Estimates from a network trained on simulations

| compound | space group | functional | Debye-averaged speed of sound [km s⁻¹] |
|---|---|---|---|
| Mn2NiF5 | #55 | ML-r²SCAN | 3.1 |
| Ra2SiO4 | #11 | ML-r²SCAN | 1.9 |
| AgAlTeO6 | P42nm | ML-r²SCAN | 4.4 |
| Zn6O5F7 | P1 | ML-r2SCAN+U | 2.7 |
| PF3 | #62 | ML-r2SCAN+rVV10 | 1.6 |
| Sr2CuHgO4 | P4/mmm | ML-r²SCAN | 2.5 |
| La5SrGa4 | #12 | ML-r²SCAN | 2.1 |
| Sr3FeAl3Ir2 | #189 | ML-r²SCAN | 2.5 |
| Y4Ir3Al | #123 | ML-r²SCAN | 2.2 |
| Mg8Tl4Si3Ni | #11 | ML-r²SCAN | 2.2 |
| Ba9Ga6Sb2Pd7 | #99 | ML-r²SCAN | 1.8 |
| SrCuTaS4 | #11 | ML-r2SCAN+rVV10 | 1.8 |